Estimates, from a fitted model

For each compound: ML-estimated bandgap [electron volts]; ML-estimated isotropic shear modulus [GPa]
Al0.23In0.02B0.075Ga0.675N: 3.8 116
ZnLa3SiSb5: 0.26 31.2
B0.03C0.97: 3.9 314
In1.64Ga0.36BeSe4: 2.2 22.5
Al2Ag2GeSe6: 2.2 18.3
PtBeN2: 1.3 112
Cs1.8K0.2LiLuCl6: 7.7 11.8
Tl6TeI4: 1.8 8.0
Al4SrSe7: 3.5 19.6
monoclinic MnCdSm2O6 (space group No. 14): 2.1 60
Sn0.86Al0.14I2: 2.2 7.0
FeSiN2: 2.0 107
Ho3CuGe0.25Sn0.75S7: 2.2 33.0
cubic BiAgCl4 (space group No. 227): 2.9 8.5
orthorhombic PSO (space group No. 60): 4.2 10.2
KSnB2N3: 2.7 31.1
CaSnP2O6: 4.0 25.1
CuOsSe2: 0.42 30.3
Co0.3Zn0.7Al2O4: 4.7 106
Cu0.55Ga0.26Ge0.74S2: 2.1 25.6
Ca2Ge0.98Si0.02: 1.1 22.5
Cd13O17Cl3: 2.8 24.4
ZnIn1.95Ga0.05Te4: 1.5 17.0
V4AlSe8: 0.18 38.4
Cs3Bi1.1Sb0.9Cl9 (space group P321): 2.8 7.4
Cu1.99Cd0.9785Hg0.0515Ge0.99Se4: 1.2 23.3
In4PbS6.6Se0.4: 1.8 23.7
Ga0.67In0.33Sb: 0.47 28.5
CsY7S11: 2.3 28.4
monoclinic La1.7Bi0.3S3 (space group No. 12): 1.8 33.9
K2Hg3Se4: 1.9 11.3
Al2K4Se5: 3.3 9.2